Estimated by a model fitted to DFT

Calculations on the orthorhombic CrB(010)/fcc Cu(111) interface with ML-r2SCAN+rVV10 yield an interfacial work of separation of 3.6 J/m^2. With ML-r2SCAN+rVV10, we obtain for the hexagonal LaCu2(0001)/orthorhombic NaAlF4(010) interface (remark: this method failed a lab check: work of separation) an interfacial work of separation of 0.4 J/m^2. Calculations on the hexagonal Ti3Se4(10-10)/tetragonal BiOCl(001) interface with ML-r2SCAN+rVV10 (remark: this method failed a lab check: work of separation) yield an interfacial work of separation of 0.7 J/m^2. With ML-r2SCAN+rVV10, we obtain for the cubic ZrRh3(100)/Heusler Co2FeSi(100) interface an interfacial work of separation of 6.2 J/m^2. Calculations on Sn(100) bonded to CaSnO3(001) with ML-r2SCAN+rVV10 (remark: this method failed a lab check: a work of adhesion's change between two substrates) yield an interfacial work of separation of 1 J/m^2. Calculations on the fcc Cu(110)/bcc V(110) interface with ML-r2SCAN+rVV10 yield an interfacial work of separation of 4 J/m^2. With ML-r2SCAN+rVV10, we obtain for the AlB2-type YSi2(10-11)/orthorhombic TcP3(100) interface (remark: this method failed a lab check: work of separation) an interfacial work of separation of 1.8 J/m^2. Calculations on Pm-3m ThRh3(100) on P4/mmm MnGa(001) with ML-r2SCAN+rVV10 yield an interfacial work of separation of 4.8 J/m^2. Calculations on the tetragonal Mo2B(001)/cubic LaMg(110) interface with ML-r2SCAN+rVV10 yield an interfacial work of separation of 3 J/m^2. With ML-r2SCAN+rVV10, we obtain for the hexagonal LaCu2(10-11)/hexagonal Ho(0001) interface an interfacial work of separation of 2.4 J/m^2. With ML-r2SCAN+rVV10, we obtain for Pm-3m Ti3AlC(111) on Pm-3m TmMg(110) an interfacial work of separation of 3.2 J/m^2. With ML-r2SCAN+rVV10, we obtain for I-4 ZnAl2Se4(100) on P4/nmm Bi2OS2(001) an interfacial work of separation of 0.2 J/m^2.